Estimates, from a fitted model

Columns: ML-estimated band-gap energy [eV]; ML-estimated Debye temperature θ_D [K]; ML-estimated atomic volume [Å³]; ML-estimated ε_∞
Ho4Si(SeO)4, 2.10 286 18.12 5.7
CsAlTe2, 2.76 115 40.1 4.55
SiAs$_{0.5}$P$_{1.5}$, 1.48 434 17.04 10.7
Sr$_{3}$Fe$_{0.5}$Ga$_{1.5}$O$_{5}$Cl$_{2}$, 2.71 347 16.46 3.42
CaMg1.8Sc0.2N2, 3.17 651 13.37 5.1
K2TaAgSe4, 2.26 135 30.6 4.58
ZnMgTe$_{2}$, 2.70 207 30.5 6.0
CuGa0.9Al0.1Se2, 1.76 265 21.7 7.5